Rough figures, taken from calculations and perturbed at random.

Note on As for Si in plane 2 (site 1, with 3 Ge and 1 Si as neighbours) at a contact of amorphous Ti0.50(Si,Ge)0.50 on Si0.5Ge0.5, wide sample 1: ΔSBH for electrons with approximate r2SCAN (VASP, relaxed) is about -0.2 eV.
With exchange and correlation described by approximate r2SCAN (Ansatz, on VASP's structure, force limit: 0.015, k points: 3), the ΔSBH for electrons for wide sample 4 of the Si/amorphous Ti$_{0.50}$Si$_{0.50}$ junction with Si replaced by S at site 1 of the film (coordination shell of 2 Ti and 4 Si) is about 0.1 eV.
The short answer is that the approximate r2SCAN (Ansatz, on VASP's structure, k points: 4) ΔSBH for electrons for Ga substituting for Si in the film (site 1, 2 Ge and 2 Si neighbors) of the amorphous Ti$_{0.50}$(Si,Ge)0.50/Si$_{0.5}$Ge$_{0.5}$ contact (sample 11) is 0.0 eV.
For wide sample 6 of the Si/amorphous Ti$_{0.50}$Si$_{0.50}$ interface with P in place of Si at site 5 of layer 1 (surrounded by 1 Ti and 4 Si), approximate r2SCAN (VASP, relaxed) gives the ΔSBH for electrons as about -0.03 eV.
Approximate r2SCAN (VASP, relaxed, k points: 4, spin orbit: False) predicts the ΔSBH for electrons for a-Ti$_{0.50}$Si$_{0.50}$/Si interface model 3 with In_Si in plane 4 (site 4, 4 Si in the first shell) to be 0.46 eV.
Approximate r2SCAN (VASP, unrelaxed, k points: 3) ΔSBH for electrons for the Al-on-Si defect in atomic layer 5 (site 3, next to 4 Si atoms) of the Si/amorphous Ti$_{0.50}$Si$_{0.50}$ junction, wide sample 3: about 0.45 eV.
